Output of a DFT surrogate for real and hypothetical materials:

ML-DFT (r2SCAN) run on Mg12AsTe10Br in P-42m (remark: without LO-TO splitting) finished: highest zone-center phonon frequency = 308 cm⁻¹
ML-r2SCAN+U run on NaSrMgFeSi4O12 in C2 (remark: without LO-TO splitting) finished: highest zone-center phonon frequency = 1074 cm⁻¹
ML-r2SCAN+rVV10 run on Ba3Zn2Sb4 in C2/m (remark: without LO-TO splitting) finished: highest zone-center phonon frequency = 189 cm⁻¹
ML-r2SCAN+rVV10 run on CuTh₄Se₃ in I4/mmm, no. 139 (remark: without LO-TO splitting) finished: highest zone-center phonon frequency = 198 cm⁻¹